Surrogate-model predictions

Calculations on an Im-3m Li(100)/Fm-3m Co(100) stack with ML-predicted r2SCAN+rVV10 yield a W_sep of 2.38 J m-2.

Calculations on Ce(111) on LiAlO2(100) (γ-LiAlO2 structure) with ML-predicted r2SCAN+rVV10 (remark: this method failed a lab check: a work of adhesion's change between two substrates) yield a W_sep of 0.63 J m-2.

Calculations on a Pm-3n Nb3Sn(100)/P4/nmm SmSF(001) stack with ML-predicted r2SCAN+rVV10 (remark: this method failed a lab check: work of separation) yield a W_sep of 2.08 J m-2.

Calculations on P63/mmc Ti(10-11) on P2/c YTaO4(010) with ML-predicted r2SCAN+rVV10 (remark: this method failed a lab check: work of separation) yield a W_sep of 2 J m-2.

With ML-predicted r2SCAN+rVV10, we obtain for a Fm-3m Co(110)/Pm-3m Sc3InN(111) stack a W_sep of 3.69 J m-2.

Calculations on an Im-3m Mo(111)/I4/mcm KInTe2(100) stack with ML-predicted r2SCAN+rVV10 (remark: this method failed a lab check: work of separation) yield a W_sep of 1.96 J m-2.

With ML-predicted r2SCAN+rVV10, we obtain for a Fm-3m TaC(100)/Fm-3m PbS(100) stack (remark: this method failed a lab check: work of separation) a W_sep of 0.83 J m-2.

With ML-predicted r2SCAN+rVV10, we obtain for a C2/m TaSb2(20-1)/P63/mmc Ti(10-11) stack a W_sep of 2.97 J m-2.

Calculations on an Immm CsS(101)/Fm-3m Li2Se(110) stack with ML-predicted r2SCAN+rVV10 yield a W_sep of 0.4 J m-2.

With ML-predicted r2SCAN+rVV10, we obtain for a Li(110) coating on Ta2C(01−12) (remark: this method has passed no lab check, and failed one on pairs that react) a W_sep of 2.26 J m-2.

Calculations on a Fm-3m Ag(110)/P4/nmm InBi(001) stack with ML-predicted r2SCAN+rVV10 yield a W_sep of 1.05 J m-2.

Calculations on a Cmcm NiB(010)/Fm-3m Pt(110) stack with ML-predicted r2SCAN+rVV10 yield a W_sep of 4.19 J m-2.

Calculations on a TiAl(101) coating on Sn-terminated Zr2SnC(0001) with ML-predicted r2SCAN+rVV10 (remark: this method has passed no lab check, and failed one on pairs that react) yield a W_sep of 2.89 J m-2.

Calculations on a P6/mmm TaB2(10-12)/Pm-3m SrMg(110) stack with ML-predicted r2SCAN+rVV10 yield a W_sep of 2.32 J m-2.

Calculations on P63/mmc Zr2InN(0001) on P63/mmc MnAs(10-11) with ML-predicted r2SCAN+rVV10 yield a W_sep of 3.38 J m-2.

With ML-predicted r2SCAN+rVV10, we obtain for a P63/mmc Os(10-11)/R-3c Zr3O(0001) stack a W_sep of 5.91 J m-2.

Calculations on a Pm-3m LaB6(111)/P-3m1 Er2O2Se(0001) stack with ML-predicted r2SCAN+rVV10 (remark: this method failed a lab check: work of separation) yield a W_sep of 1.16 J m-2.

With ML-predicted r2SCAN+rVV10, we obtain for a Fm-3m LaSe(100)/P63/mmc NbSe2(0001) stack a W_sep of 1.87 J m-2.

Calculations on a Pnma MoO3(100)/P63mc InN(11-20) stack with ML-predicted r2SCAN+rVV10 yield a W_sep of 0.44 J m-2.

With ML-predicted r2SCAN+rVV10, we obtain for a Cmc21 Ag5SbS4(110)/I4/mcm KInTe2(100) stack a W_sep of 0.75 J m-2.

With ML-predicted r2SCAN+rVV10, we obtain for a P63/mmc Re(0001)/R-3m Ba3P2O8(0001) stack (remark: this method failed a lab check: work of separation) a W_sep of 0.61 J m-2.

Calculations on a F-43m SiC(110)/F-43m ZrCoBi(110) stack with ML-predicted r2SCAN+rVV10 yield a W_sep of 3.08 J m-2.

Calculations on Fm-3m Co2FeAl(111) on I41md NbP(101) with ML-predicted r2SCAN+rVV10 yield a W_sep of 4 J m-2.

Calculations on P21/m Ta2Se3(10-1) on Fm-3m KBr(100) with ML-predicted r2SCAN+rVV10 (remark: this method failed a lab check: work of separation) yield a W_sep of 0.3 J m-2.